Surrogate-model predictions for materials that may not exist

La4AgSe2S (P1) was studied in ML-r2SCAN+rVV10, where its bulk modulus K equals 68 GPa.
Within ML-r2SCAN+rVV10, Ce3Sm3Tm6Sb4P4 (P-43m, #215) (remark: 4f levels left out) is found to have an estimated E_g of 0.0 eV.